formula; symmetry; method; predicted band gap [eV]
Cs₃Hg₂Cl₂F₅; I4/mmm, #139; ML-HSE; 3.06
BaMgFe₄O₈; P6₃/mcm, #193; ML-HSE; 3.58
YCuSe₂; P4̄2₁m, #113; ML-HSE; 1.92
Pb₂PoI₂; R3̄m, #166; ML-HSE06+D3; 1.44
LaGaAs₂; P2₁, #4; ML-HSE; 0.56
ZnLaMgTaO₆; Pc, #7; ML-GW (G0W0@HSE06); 6.67
TePdCSeSO; I4mm, #107; ML-HSE; 0.44
ScW(PO₄)₃; R3̄, #148; ML-DD-r2SCANH with spin-orbit coupling; 5.44
La2Rh9B6; P6/mmm; ML-HSE; 0.00
Zr₂ON₂; P1, #1; an ML model of an optimally tuned hybrid; 2.91
ordered Rb₀.₈K₀.₂I; I4/m, #87; ML-HSE; 4.93
LiNi₄CoO₆; C2/m, #12; ML-HSE; 3.75